Note: every value here is a machine-learned estimate of the named method's result; none was calculated or measured. Some random noise has been added.

The table lists the ML-predicted HSE06 interstitial-to-cluster binding energy for a monovacancy with three S substituted in its first shell in silicon after capturing a single Cl interstitial (remark: all defects neutral) as about 4.1 eV.
For the first-neighbour pair formed by one Pd atom in place of a host Ge atom and interstitial Ti in germanium, the pair binding energy (neutral charge states, negative if unbound) expected from ML-predicted HSE06 is 2.1 eV.
We consider the Hf interstitial immediately neighbouring the In_Ge substitutional defect in SiGe, for which the ML-predicted HSE06 pair dissociation energy (energy needed to split the neutral pair into isolated neutral defects) is 1.5 eV.
If ML-predicted HSE06 is used for Re substituting for Si and one Cd atom in place of a host Si atom in adjacent positions in the SiGe (F-43m) lattice, the resulting pair binding energy (energy of the isolated neutral defects minus that of the neutral pair) is 0.59 eV.
For the pair dissociation energy (energy needed to split the neutral pair into isolated neutral defects) for Sn substituting for Si with Ni substituting for Si as its nearest neighbour in Si (Fd-3m), the ML-predicted HSE06 value is -0.1 eV.
ML-predicted HSE06 predicts the sequential binding energy (energy with which the preformed neutral cluster holds one further neutral interstitial) for the complex formed when the Sc interstitial joins a monovacancy with two Zn substituted in its first shell in Si (Fd-3m) to be 3.27 eV.
The neutral binding energy (referenced to the two isolated neutral defects, positive if pairing is favoured) obtained with ML-predicted HSE06 for Al at an interstitial site and one Pd atom in an interstitial position in adjacent positions in the germanium lattice is 1.5 eV.
Note on an interstitial Pd atom immediately neighbouring substitutional Al in Ge: pair binding energy (neutral charge states, negative if unbound) with ML-predicted HSE06 is 0.9 eV.
Turning to a vacant site bordered by one Se and two Sb in substitutional positions in Si (Fd-3m), the ML-predicted HSE06 total association energy (energy released when the vacancy and all dopants come together, all species neutral) amounts to about 5.9 eV.
With ML-predicted HSE06, the total vacancy-dopant binding energy for a complex of one vacancy and one C and three Be on adjoining lattice sites in germanium (remark: all defects neutral) is 1.84 eV.
Q: What is the ML-predicted HSE06 binding energy for a single Pt atom replacing Si immediately neighbouring Li at an interstitial site in SiGe, ordered as zinc blende (the real alloy is random) (remark: all defects neutral)? A: 1.5 eV.
Within the ML-predicted HSE06 approximation, the total binding energy for the dopant-decorated vacancy BeIn3V in Si (remark: all defects neutral) takes the value 6.4 eV.
